Learned estimates of DFT results for materials that may not exist

Within ML-r²SCAN, LiAlPt4S8 in F-43m (remark: without LO-TO splitting) is found to have a top optical phonon of 416 cm-1. Within ML-HSE06, Mg2ScAsN4 in I-42m, No. 121 is found to have an estimated band gap of 3.90 eV. Ti2Ga on CdSe(10-10) was studied in ML-r²SCAN, where its interface energy equals 0.08 J/m². Within ML-HSE06, Y15Ni7Ag2I3F9 in I4/mmm, No. 139 is found to have an estimated band gap of 0.00 eV.